# Learned estimates of DFT results

## (1 3 1) Fe14Pd9Au surface [No. 12]
ML-RPBE results
RPBE ΔE_ads(*H): -0.4 eV